Rough figures, taken from calculations and perturbed at random

approximate HSE06 predicts that Ca on the Al site paired with Ga in place of one Al atom in w-AlN has a transition level above valence band (+1/0) of 0.55 eV.
approximate HSE06 gives W on Hf's site next to interstitial H in monoclinic HfO2 in P21/c a location of ε(+2/+1) above the valence band edge of 2.77 eV.
approximate HSE06 gives an Al_Y substitution in bixbyite Y2O3 a 0/-1 ionization level above the VBM of 4.64 eV.
approximate HSE06 gives the first-neighbour pair formed by interstitial H and substitutional C on the O site in monoclinic ZrO2 (remark: C_O–H_i(+7) may not be converged; C_O–H_i(+5) may not be converged) a transition level above valence band (+7/+5) of 2.26 eV.
approximate HSE06 predicts that boron on the magnesium site next to a missing magnesium atom in rock-salt MgO has a position of the +2/+1 level above the VBM of 0.7 eV.
approximate HSE06 gives the C_i-H_i complex in 4H-SiC a transition level above valence band (+1/0) of 0.83 eV.
approximate HSE06 gives a nearest-neighbor pair of Sn substituting for Zn and a F atom occupying an O site in wurtzite ZnO a transition level above valence band (+3/+1) of 1.55 eV.
approximate HSE06 gives Si substituting for Ga next to interstitial H in wurtzite GaN a transition level for +2/0 relative to the VBM of 2.29 eV.
approximate HSE06 predicts that B occupying one Be site adjacent to a single B atom replacing Be in wurtzite BeO (remark: the host may rearrange around B_Be–B_Be(-4); B_Be–B_Be(-4) may not be converged; B_Be–B_Be(-6) has rearranged away from the named sites; some electrons of B_Be–B_Be(-6) may be the host's own; B_Be–B_Be(-6) may not be converged) has an energy of the -4/-6 transition above the valence band top of 8.63 eV.
approximate HSE06 gives the Ga_Hf-Ta_Hf complex in HfZrO4 in Pc (an ordered alloy) (remark: some electrons of Ga_Hf–Ta_Hf(-4) may be the host's own; some electrons of Ga_Hf–Ta_Hf(-5) may be the host's own; Ga_Hf–Ta_Hf(-5) may not be converged; the host may rearrange around Ga_Hf–Ta_Hf(-5); the host may rearrange around Ga_Hf–Ta_Hf(-4)) a position of the -4/-5 level above the VBM of 5.49 eV.
approximate HSE06 predicts that a vacancy on the N sublattice as a nearest neighbour of the P_Si substitutional defect in beta-Si3N4 in P63/m (remark: P_Si–v_N can rearrange into a lower defect) has a location of ε(0/-3) above the valence band edge of 4.59 eV.
approximate HSE06 gives Al substituting for Ti next to a N atom occupying an O site in anatase TiO2 (remark: Al_Ti–N_O(+6) may not be converged) a ε(+6/+4) referenced to the valence band edge of 2.19 eV.
approximate HSE06 gives Al on Ge's site next to Hf on Ge's site in quartz-type GeO2 a position of the 0/-1 level above the VBM of 1.2 eV.
approximate HSE06 predicts that a single N atom replacing O paired with F at a site normally held by O at nearest-neighbour distance in bixbyite Sc2O3 (remark: the host may rearrange around F_O–N_O(+5)) has a transition level above valence band (+5/+3) of 1.29 eV.
approximate HSE06 gives the nearest-neighbour pair of one Y atom in place of a host Al atom and Zr on the Al sublattice in α-Al2O3 (remark: some electrons of Y_Al–Zr_Al(-2) may be the host's own) a position of the -1/-2 level above the VBM of 7.57 eV.
approximate HSE06 gives a C atom occupying a N site next to the N vacancy in sinoite (Si2N2O) (remark: C_N–v_N(0) can rearrange into a lower defect; C_N–v_N can rearrange into a lower defect) a E(0/-1) − E_VBM of 3.26 eV.
approximate HSE06 predicts that the Sn_Si substitutional defect adjacent to substitutional Ge on the Si site in α-quartz SiO2 has a transition level above valence band (0/-1) of 5.82 eV.
approximate HSE06 gives one Mg atom in place of a host C atom paired with Sn occupying one C site at nearest-neighbour distance in C in Fd-3m a +1/0 ionization level above the VBM of 0.85 eV.
approximate HSE06 predicts that a nearest-neighbor pair of tungsten substituting for molybdenum and fluorine replacing a sulfur atom in bulk 2H-MoS2 has a ε(+1/0) referenced to the valence band edge of 0.37 eV.
approximate HSE06 gives F at a site normally held by O and Ti on the Hf sublattice side by side in hafnon, HfSiO4 an energy of the +1/0 transition above the valence band top of 2.87 eV.
approximate HSE06 gives the H_i-H_i complex in cubic BN a position of the +2/0 level above the VBM of 1.84 eV.
approximate HSE06 predicts that Au on Si's site next to interstitial O in diamond cubic Si has a 0/-1 level, VBM-referenced of 0.85 eV.
approximate HSE06 predicts that the nearest-neighbour configuration of substitutional Si on the As site and Si substituting for As in zinc-blende GaAs in F-43m has a transition level above valence band (0/-1) of 0.43 eV.
approximate HSE06 predicts that C on O's site next to Sn on Ga's site in monoclinic Ga2O3 has a transition level above valence band (+1/-1) of 2.74 eV.
approximate HSE06 predicts that a vacancy on the Ga site beside an Al atom occupying a Ga site in InGaZnO4 in P2/m (an ordered alloy) (remark: Al_Ga–v_Ga can rearrange into a lower defect) has a -2/-3 ionization level above the VBM of 0.91 eV.
approximate HSE06 predicts that C on the P site paired with a V_P vacancy in zinc-blende InP (remark: at or just beyond a band edge in HSE06) has a position of the 0/-2 level above the VBM of 1.54 eV.